Machine-learned estimates follow: all values approximate what the named method would give, and none is a calculation or measurement. Some random noise has been added.

At the surrogate r²SCAN level, the work of adhesion (energy per area to part the interface into relaxed surfaces, leaving the impurity where the energy is lower) for the Pt(111)/rutile-structured GeO2(101) stack with 2.2 P atoms per square nanometre between the layers (remark: not checked against measurements) is 0.29 J m⁻².
Checked the surrogate HSE06 binding energy (cost of moving the two defects far apart, all species neutral) for one Pt atom adsorbed on the sheet directly beside an adsorbed vanadium atom in 1L WSe2 and got 2.7 eV.
The surrogate HSE06 data give the Eb (energy released on pairing) for neutral pair from neutral constituents for the Sc_Al–Ta_Al complex in zinc-blende AlAs (F-43m) as 0.1 eV.
We report the surrogate HSE06 pairwise binding energy for an extra Zr atom on the monolayer as a nearest neighbour of an added Ni atom on top of the layer in 1L WS2 (remark: all defects neutral) as 2.9 eV.
This section concerns Al on the Si sublattice at the interface that Si(110) forms with NiSi2 (remark: an idealized interface), whose segregation energy (best interface site versus semiconductor bulk, negative values favour pile-up) in surrogate r²SCAN is -2.0 eV.
Going by surrogate HSE06, the stepwise interstitial binding energy for a single Ti interstitial attached to a cluster of four Bi substituted next to a vacancy in diamond-cubic Ge (#227) (remark: all defects neutral) should be 1.2 eV.
The complex binding energy (neutral defects, > 0 is attractive) for the H_{O}-F_{O} associate in bixbyite In₂O₃, according to surrogate HSE06, is 0.53 eV.
This section concerns the Rh(001)/baddeleyite-structured HfO2(-111) interface with 6.9 atoms of O per square nanometre (remark: this method failed a lab check: a work of adhesion's change between two substrates), whose impurity-modified work of separation in surrogate r2SCAN+rVV10 is 1.6 J m⁻².
With exchange and correlation described by surrogate HSE06, the binding energy E$_{b}$ (energy released on pairing) for neutral pair from neutral constituents for a Ni–Sb defect pair (Ni$_{\mathrm{Ge}}$–Sb$_{\mathrm{Ge}}$) in diamond-cubic germanium is about 1.0 eV.
